Estimates from a network trained on simulations for possibly hypothetical materials (not simulated directly)

crystal	space group	method	photon energy hν at the 1 per micron onset of direct absorption [eV]
Bi2InAcO6	#8	ML-r2SCAN shifted to the HSE06 gap + spin-orbit coupling	3.33
Rb3PuBr8	I4/mmm	ML-r2SCAN shifted to the HSE06 gap	1.26
RhAg4Cl7	#194	ML-r2SCAN shifted to the HSE06 gap	2.86
NiWO9As2	#62	ML-r2SCAN+U shifted to the HSE06 gap	3.81
Ca2Cs3Cl2Br5	#139	ML-r2SCAN+rVV10 shifted to the HSE06 gap	6.16
Tl5Se2I	#140	ML-r2SCAN shifted to the HSE06 gap + spin-orbit coupling	0.85
Ni2MoO5	Ama2	ML-r2SCAN+U shifted to the HSE06 gap	2.90
IrMgLiO4	#74	ML-r2SCAN shifted to the HSE06 gap	2.02
CaY2Ta3Cu9NiO18	P21/c	ML-r2SCAN+U shifted to the HSE06 gap	3.01
CrFe3O7	#20	ML-r2SCAN+U shifted to the HSE06 gap	1.64
Al3Ra6K4H2Se16	#36	ML-r2SCAN+rVV10 shifted to the HSE06 gap	2.09
Mo6CeSe6S2	#148	ML-r2SCAN shifted to the HSE06 gap	1.15
Nb3HoO6	#182	ML-r2SCAN shifted to the HSE06 gap	2.37
GdAg2InO4	P-3m1	ML-r2SCAN shifted to the HSE06 gap	3.29
GaCoSr3O6	#167	ML-r2SCAN+U shifted to the HSE06 gap	4.68
V3NbMn4Ge4	#4	ML-r2SCAN shifted to the HSE06 gap	0.94
BeCu2I4	#121	ML-r2SCAN+rVV10 shifted to the HSE06 gap	3.89
GdBiO3	R3c	ML-r2SCAN shifted to the HSE06 gap	4.48
AgZn2F6	P-1	ML-r2SCAN+U shifted to the HSE06 gap	2.67
ZnBeSe2	Pna21	ML-r2SCAN shifted to the HSE06 gap	3.79
C9H8Zr2O	#176	ML-r2SCAN+rVV10 shifted to the HSE06 gap	3.31
WY2SrN4	#61	ML-r2SCAN shifted to the HSE06 gap	1.21
AlGa7As8	#123	ML-r2SCAN+rVV10 shifted to the HSE06 gap	1.38
C13F17N3OS	#2	ML-r2SCAN+rVV10 shifted to the HSE06 gap	4.19
beta-silicon(IV) bromide	-	ML-r2SCAN+rVV10 shifted to the HSE06 gap	5.72
AlB12H36S6Cl3O6	#109	ML-r2SCAN+rVV10 shifted to the HSE06 gap	6.33
V3MgY3CaO14	#2	ML-r2SCAN shifted to the HSE06 gap	4.94
Ba2TbNbO6	I4/m	ML-r2SCAN shifted to the HSE06 gap	4.82
C13H8ClCuN5O	#11	ML-r2SCAN shifted to the HSE06 gap + spin-orbit coupling	3.02
MnGe2Cl6	P-31m	ML-r2SCAN+U+rVV10 shifted to the HSE06 gap	4.11
FeAgCsCl5	#15	ML-r2SCAN+U+rVV10 shifted to the HSE06 gap	2.37
LaK2RbBr6	#146	ML-r2SCAN+rVV10 shifted to the HSE06 gap	5.86